Rough figures, taken from calculations and perturbed at random.

Applied to S_Ge at the a-Ti$_{0.50}$(Si,Ge)0.50/Si$_{0.5}$Ge$_{0.5}$ contact (plane 2, site 4, 2 Ge + 2 Si neighbours, wide sample 7), approximate r2SCAN (VASP, relaxed) gives the shift of the electron barrier as -0.3 eV.
We report the approximate HSE06 with spin–orbit coupling shift of the electron barrier for Sn for Si in plane 1 (site 1, with 1 Mo and 4 Si as neighbours) at a contact of amorphous Mo0.33Si0.67 on Si, sample 2 as 0.1 eV.
Note on sample 8 of silicon contacted by amorphous Ti$_{0.50}$Si$_{0.50}$ with the Si atom at site 4 of plane 1 (adjacent to 2 Ti and 2 Si) replaced by Sb: shift of the electron barrier with approximate r2SCAN (VASP, relaxed, spin orbit: False) is -0.12 eV.
According to approximate r2SCAN (Ansatz, on VASP's structure, spin orbit: False), the shift of the electron barrier for the antimony impurity occupying silicon site 1 in plane 1, surrounded by 4 Si, at an amorphous Ni$_{0.50}$Si$_{0.50}$ contact on silicon (sample 3) equals about -0.3 eV.
